{"formula": "Ta6FePd(211) slab", "sg": "#200", "xc": "ML-r2SCAN", "work function φ [eV]": 4.04}